Rough figures, taken from calculations and perturbed at random

According to approximate hybrid DFT (HSE06), the complex formed by substitutional Sr on the Hf site and substitutional C on the O site (Sr_Hf–C_O) in monoclinic hafnia [No. 14] has a transition level ε(-3/-4) measured from the VBM of 4.51 eV.